A fitted model's guesses for known or invented materials (not calculations):

According to ML-r2SCAN+rVV10 with HSE06 band edges, P4/nmm BiOCl(001) on Pna21 ZnGeN2(010) has a valence band offset of the film with respect to the substrate of -1.74 eV.
According to ML-r2SCAN+rVV10 with HSE06 band edges, CdAs₂O₆(10-11) on top of LuNiP(110) [F-43m] has a valence band offset of the film with respect to the substrate of -3.57 eV.
According to ML-r2SCAN+rVV10 with HSE06 band edges, Fm-3m BaS(100) on F-43m SiC(100), fit 2 has a valence band offset of the film with respect to the substrate of -1.15 eV.
According to ML-r2SCAN+rVV10 with HSE06 band edges, FeAs₂(010) on top of SrTiO₃(110) has a valence band offset of the film with respect to the substrate of 2.07 eV.
At the ML-r2SCAN+rVV10 with HSE06 band edges level, SrF₂(110) on top of PdSe₂(001) shows a valence band offset of the film with respect to the substrate of -3.76 eV.
According to ML-r2SCAN+rVV10 with HSE06 band edges, MgB₇(011) on top of Zn₃Mo₂O₉(001) has a valence band offset of the film with respect to the substrate of 2.42 eV.
According to ML-r2SCAN+rVV10 with HSE06 band edges, Ba₅Ta₄O₁₅(0001) on top of NaScO₂(0001) has a valence band offset of the film with respect to the substrate of -1.11 eV.
According to ML-r2SCAN+rVV10 with HSE06 band edges, I4/mmm Sr2TiO4(001) on P21/c Ca3WO6(001) has a valence band offset of the film with respect to the substrate of 0.58 eV.
At the ML-r2SCAN+rVV10 with HSE06 band edges level, CsAu(110) on top of BaSnO₃(100) shows a valence band offset of the film with respect to the substrate of 2.06 eV.
According to ML-r2SCAN+rVV10 with HSE06 band edges, R3m MoS2(0001) on P4mm BaTiO3(210) has a valence band offset of the film with respect to the substrate of 0.66 eV.
At the ML-r2SCAN+rVV10 with HSE06 band edges level, MgTe(10-10) on top of hexagonal MoS₂(0001), coincidence cell 2 shows a valence band offset of the film with respect to the substrate of -0.09 eV.
At the ML-r2SCAN+rVV10 with HSE06 band edges level, TlErS₂(0001) on top of GeAsSe(001) (remark: 4f levels left out) shows a valence band offset of the film with respect to the substrate of 1.75 eV.